Predictions of a model fitted to DFT for materials that may not exist

Calculations on a (001)-oriented surface of Nb3Co2Au3 (space group P2/m, monoclinic) with ML-r2SCAN meta-GGA yield an adsorption energy of CO by r2SCAN of -0.60 eV. With ML-RPBE, we obtain for a (11-20)-oriented surface of Ta3Pt3WTe6S8 (space group P-3m1, trigonal) an adsorption energy of CH3 by RPBE of 0.36 eV. Calculations on a (110)-oriented surface of Ru2AlGe (space group Fm-3m, cubic) with ML-RPBE yield an adsorption energy of H by RPBE of -0.37 eV. Calculations on a (001)-oriented surface of Rh3ZnAl2 (space group P4/mmm, tetragonal) with ML-RPBE yield an adsorption energy of OH by RPBE of -0.15 eV. Calculations on the (0001) surface of Zr12AlC8Ga8 (space group R-3m) with ML-r2SCAN meta-GGA yield an adsorption energy of F by r2SCAN of -1.36 eV. Calculations on the (010) surface of MnSc2Se2O2 (space group Cm) with ML-RPBE yield an adsorption energy of H by RPBE of 0.56 eV. With ML-RPBE, we obtain for the (01-12) surface of Y4In2CN (space group P-3m1) an adsorption energy of H by RPBE of -0.74 eV. With ML-r2SCAN meta-GGA, we obtain for a (112)-oriented surface of LiFeP (space group P4/nmm, tetragonal) an adsorption energy of H by r2SCAN of -0.28 eV. With ML-RPBE, we obtain for a (211)-oriented surface of Ir30OsSi9 (space group I4/m, tetragonal) an adsorption energy of N by RPBE of -0.56 eV. Calculations on a (100)-oriented surface of Ba3BN3 (space group P21/c, monoclinic) with an ML model of the study of adsorption in HSE06 (starting from r2SCAN+rVV10's structures) yield an adsorption energy of S by HSE06 of -2.12 eV. With ML-RPBE, we obtain for a (111)-oriented surface of Mn3Ga (space group P4mm, tetragonal) an adsorption energy of H by RPBE of -0.59 eV. Calculations on a (100)-oriented surface of molybdenum trioxide (space group Pnma, orthorhombic) with ML-RPBE yield an adsorption energy of H by RPBE of -0.36 eV.